Rough figures, taken from calculations and perturbed at random

approximate HSE06 gives the first-neighbour pair formed by substitutional Be on the Ga site and a single S atom replacing O in β-Ga2O3 a pair binding energy for a Fermi level at mid-gap of 0.25 eV.

approximate HSE06 gives a nearest-neighbor pair of substitutional strontium on the hafnium sublattice and a scandium atom occupying a hafnium site in HfZrO4 (Pc) (an ordered alloy) (remark: the host may rearrange around Sc_Hf–Sr_Hf(+2); the host may rearrange around Sr_Hf(+2)) a binding energy associated with Sc_Hf(0) + Sr_Hf(+2) → Sc_Hf–Sr_Hf(+2) of 0.89 eV.

approximate HSE06 predicts that Al occupying one Hf site and a single La atom replacing Hf side by side in monoclinic HfO2 (remark: the host may rearrange around Al_Hf–La_Hf(0)) has a pair binding energy (Al_Hf(0) + La_Hf(0) → Al_Hf–La_Hf(0)) of 1.98 eV.

approximate HSE06 predicts that Li on the Al site paired with substitutional Mg on the Al sublattice in wurtzite AlN has a transition level above valence band (-1/-2) of 2.11 eV.

approximate HSE06 gives a complex of Al in place of one Ga atom and Li on the Zn site in InGaZnO4 (P2/m) (an ordered alloy) a binding energy (positive if they attract) (Fermi level at the valence band's top) of -0.07 eV.

approximate HSE06 gives a single H interstitial and a single H interstitial on neighbouring sites in 3C-SiC a E_B (neutral) of 2.04 eV.

approximate HSE06 gives the 1NN complex of the Cl_O substitutional defect with N at a site normally held by O in α-Al2O3 a binding energy of the pair in charge state +2 of 0.26 eV.

approximate HSE06 gives a complex of silicon on the boron site and a V_N vacancy in bulk hexagonal BN an energy released by the reaction Si_B(+1) + v_N(+1) → Si_B–v_N(+2) of 0.38 eV.